Please note that all values here are machine-learned estimates of the indicated method's results, not actual calculations or measurements. Some random noise has been added.

Here the total binding energy (neutral cluster relative to all its separate neutral parts, positive if bound) for a cluster of one As and three Be substituted next to a vacancy in diamond cubic Si (Fd-3m) is given by ML-HSE06 as 6.8 eV.
The ML-r²SCAN functional places the best-site segregation energy (interface minus semiconductor interior) for Pt2Ge (Fe2P type) on Si(111) with an extra zinc atom between lattice sites at the interface (remark: an idealized interface) at -2.31 eV.
For a pair made of vanadium incorporated on the Ga sublattice and an O-site vacancy in InGaZnO4 (P2/m, ordered alloy), the ML-HSE06 E_b for neutral defects (positive if bound) is -0.4 eV.
Applied to the In_{Al}–Hᵢ center in AlN, ML-HSE06 gives the binding energy (positive if they attract) (between neutral defects) as 1.3 eV.
As for the lithium-lithium pair (Li(i)–Li(i)) in α-Ge, the complex binding energy (neutral pair from neutral constituents, positive means attraction) with ML-HSE06 comes out at 0.4 eV.
